Estimated by a model fitted to DFT

GaAs (F-43m), interstitial Ta atoms with charge +3, zinc-blende by surrogate r2SCAN => hopping barrier for long-range diffusion 1.73 eV
SiC, Bi substituting C and migrating via a C vacancy carrying total charge -1, 3C by estimated r2SCAN => diffusion barrier 5.54 eV
BAs (F-43m), Ge(i) [+4], zinc-blende by ML-r2SCAN => migration barrier 2.74 eV
HfZrO4 (Pc), interstitially diffusing I in the -1 charge state, ordered ferroelectric by surrogate r2SCAN => energy barrier for diffusion (excluding formation) 1.1 eV
CaF2 (Fm-3m), Sn(Ca) diffusing via V(Ca) [-2], fluorite-type by ML-r2SCAN => migration barrier 1.98 eV
SnO (P4/nmm), interstitial Nb [+1], tetragonal by ML-r2SCAN => migration enthalpy 1.08 eV
ZnTe, Pt atom at an interstitial site with charge +1, zinc-blende by ML-HSE06 => diffusion barrier 0.47 eV
MgO (Fm-3m), Se in interstitial configuration in the 0 charge state, rock-salt by surrogate HSE06 => long-range migration barrier 1.11 eV